Surrogate-model predictions

Formula & Functional & Remark & Work of separation [J/m²] \\
\hline
W₂C(101) [Pbcn]/NaHoS₂(0001) [R3̄m] & ML-predicted r2SCAN+rVV10 & this method failed a lab check: work of separation & 1.61 \\
ThO₂(111) [Fm3̄m]/Ag₂BaGeS₄(100) [I4̄2m] & ML-predicted r2SCAN+rVV10 & - & 0.56 \\
Pm-3m ZrRu(100) on Fm-3m CaO(100) & ML-predicted r2SCAN+rVV10 & this method failed a lab check: work of separation & 2.4 \\
LaRh(001) [Cmcm]/TaAs₂(201̄) [C2/m] & ML-predicted r2SCAN+rVV10 & - & 2.37 \\
SrAg₅(0001) [P6/mmm]/AcH₂(111) [Fm3̄m] & ML-predicted r2SCAN+rVV10 & - & 1.49 \\
Ir₃Si(001) [I4/mcm]/ZrSi₂(001) [Cmcm] & ML-predicted r2SCAN+rVV10 & - & 4.85 \\
I4/mcm Ta2B(211) on Fm-3m Pt(100) & ML-predicted r2SCAN+rVV10 & - & 6.2 \\
Fm-3m Ni(110) on Fm-3m ErSb(100) & ML-predicted r2SCAN+rVV10 & - & 2.63 \\